Estimates, from a fitted model

Columns: ML-estimated band gap [electronvolts]; ML-estimated Vickers hardness [GPa]; ML-estimated formation energy [eV per atom]; ML-estimated volume per atom [Å³]
K2S13Sb8: 1.75 0.80 -0.47 25.9
Li7.75Na0.25CeO6: 3.73 4.22 -2.37 9.96
tetragonal BaH8OsRu2 (P4_2/mmc): 1.97 3.97 -0.25 9.95
Rb6SeCl4: 3.78 0.380 -1.94 37.2
ZnSrSiO4: 5.81 6.4 -2.95 13.59
HfTeSe: 0.47 1.48 -1.21 27.2
SbTeBr0.6I0.4: 1.22 0.77 -0.28 33.1
VZn2Bi0.97Sb0.03O6: 2.47 4.46 -1.89 13.02
Zn0.3Mn0.7Ga2Se4: 2.47 2.70 -0.79 24.6
K0.05Cs0.95Sb2: 0.66 1.27 -0.41 42.8
GeTe1.8S0.2O6: 4.44 4.68 -1.41 14.57
Xe0.95Cr0.05: 6.98 0.386 -0.46 56.2
W3Ta3K3O16: 2.98 8.0 -2.60 14.16
CuHBrO4: 2.68 2.46 -0.43 12.49
orthorhombic DyRbSe2O8 (Pna2_1): 4.66 2.67 -1.79 15.79
KH8I3O12: 4.40 1.44 -0.78 12.33
V2GdYbS8: 1.28 2.85 -1.40 21.7
EuSeTiO5: 2.62 5.8 -2.59 13.62
SbS: 1.29 1.00 -0.27 25.5
Ti2.8Pb0.2O5: 0.66 10.1 -3.16 11.08
Sr2Sb0.05Bi0.95InS5: 2.15 2.19 -1.38 25.2
FeAs2Te: 0.38 3.93 -0.21 20.2
Ba2.08La0.92Sn0.67Bi2.33Se8: 0.79 1.30 -1.23 30.1
Hf2Y6Ge3Se19: 1.22 2.94 -1.44 24.5